These calculated values have been blurred a little, so none is exact.

For the Li–Cl complex (Li$_{\mathrm{Zn}}$–Cl$_{\mathrm{O}}$) in wurtzite ZnO (remark: a level of Li_Zn(0) may be missing; Li_Zn probably holds its hole too weakly here), approximate HSE06 gives the E$_{bind}$ (p-type limit, E$_{F}$ = E$_{v}$, positive if bound) as about 0.60 eV.
Approximate r2SCAN valence band offset E$_{v}$(Al$_{0.25}$Ga$_{0.75}$N) − E$_{v}$(GaN) for the Al$_{0.25}$Ga$_{0.75}$N/GaN(0001) interface: -0.34 eV.
Going by approximate HSE06, the (2+/1+) charge transition level below the CBM for Hf on La's site next to interstitial O in hexagonal La2O3 (P-3m1) should be about 5.13 eV.
What does approximate HSE06 give for the migration barrier within the (0 0 1) plane of diffusion of interstitial Co in rhombohedral LiTaO$_{3}$ (R3c, rhombohedral, 1+ charge state, unpaired electrons: 2)? 1.21 eV.
The approximate HSE06 number for the metastable (2+/1+) charge transition level below the CBM of Ga on Zn's site next to a vacancy of Zn in InGaZnO4 (P2/m, an ordered alloy) (remark: the host may rearrange around Ga_Zn–v_Zn(+2); a lower state of Ga_Zn–v_Zn(+2) may be missing) is 1.7 eV.
With exchange and correlation described by approximate r2SCAN+rVV10 with HSE06 band edges, the valence band offset E$_{v}$(bottom layer) − E$_{v}$(top layer) for PtSeTe/SnS bilayer (remark: this method failed a lab check: barrier for holes) is -0.58 eV.
Modelling an orthorhombic YSi(010)/trigonal CuScS$_{2}$(11$\bar{2}$0) stack (remark: this method failed a lab check: work of separation) with approximate r2SCAN+rVV10, one finds that the interfacial work of separation is 1.43 J m⁻².
Evaluating the migration barrier within the (1 0 $\bar{1}$) plane for vacancy-assisted diffusion of substitutional Al on Ti sites in tetragonal TiO$_{2}$ (I4$_{1}$/amd, anatase, 5- charge state) (remark: The guest and the vacancy have formal charges of one sign, so they may repel, and be kept together only by the definition) with approximate HSE06 gives about 1.96 eV.
Question: For Sb for Si in plane 4 (site 1, with 4 Si as neighbours) at a contact of amorphous Pt0.50Si0.50 on Si, sample 1, what is the segregation energy relative to the bulk in approximate r2SCAN (VASP, relaxed)? Answer: -0.62 eV.
Entry for the O–C complex (O$_{\mathrm{i}}$–C$_{\mathrm{N}}$) in beta-Si$_{3}$N$_{4}$ (P6$_{3}$/m) (remark: the host may rearrange around C_N–O_i(-3)): approximate r2SCAN (1−/3−) charge transition level above the VBM = 3.2 eV.
The table lists the approximate r2SCAN segregation energy at the most favorable site for magnesium in palladium at 650 K as 0.07 eV.
Density functional theory with approximate r2SCAN with hybrid band edges puts the conduction band offset E$_{c}$(insulator) − E$_{c}$(semiconductor) for GaN with a B$_{0.8}$Ti$_{0.2}$O$_{1.16}$N$_{0.29}$ overlayer (remark: a learned potential made the glass; this method failed a lab check: barrier for electrons) at about 2.10 eV.
With the approximate r2SCAN (Ansatz, relaxing) functional, the segregation energy normalized by the number of defects for a Cu Σ3(111) grain boundary with vacancies at both the loose site and the tight site (4-fold supercell) works out to about -0.17 eV.
Using approximate HSE06, we find that the E$_{bind}$ (n-type limit, E$_{F}$ = E$_{c}$, positive if bound) for the Si–Hf complex (Si$_{\mathrm{Al}}$–Hf$_{\mathrm{Al}}$) in θ-Al$_{2}$O$_{3}$ is about 1.47 eV.
Going by approximate r2SCAN, the barrier to long-range migration in three dimensions for W migration by the interstitial mechanism in C (Fd-3m, diamond-cubic, charge 0) should be about 4.13 eV.
Here the interfacial work of separation for Fm-3m PbSe(110) on I-42d CuAlS2(110) is given by approximate r2SCAN+rVV10 as about 0.75 J m⁻².
For Hf on Al's site next to a vacancy of O in α-Al2O3 (R-3c), the E$_{bind}$ (E$_{F}$ = E$_{v}$ + E$_{g}$/2, positive if bound) expected from approximate HSE06 is 0.43 eV.
